Output of a DFT surrogate for known or invented materials (not first-principles results).

Formula  Space group  Case  Theory  Remark  IP [eV]
Pb3F8(010) surface  #14  from the bulk band edges  ML-r2SCAN  -  8.0
Ag2CdSnS4  Pna21  (100) surface, from the bulk band edges  ML-HSE06  -  6.5
BiV3O9(001) surface  #15  from the bulk band edges  ML-r2SCAN+U  -  7.8
Tb2Si2O7(010) surface  #14  from the bulk band edges  ML-HSE06  4f levels left out  8.1
CsScV2O7(100) surface  #14  from the bulk band edges  ML-r2SCAN+U  -  7.1
CsRbPdS2(101) surface  #44  from the bulk band edges  ML-r2SCAN+rVV10  -  3.2
ZnSiP2(110) surface  #122  from the bulk band edges  ML-r2SCAN  -  5.6
AgV2F11(411) surface  #140  from the bulk band edges  ML-r2SCAN  -  8.6
Sr5CaSe6(10-1) surface  #12  from the bulk band edges  ML-HSE06  -  5.1
LaAgTeSe(0001) surface  #166  from the bulk band edges  ML-r2SCAN+rVV10  -  5.6
Cs5Ga2Ag10B3Se15(010) surface  #62  from the bulk band edges  ML-r2SCAN  -  4.7
Ga4Co2NiP6O24(100) surface  #12  from the bulk band edges  ML-r2SCAN+U  -  7.9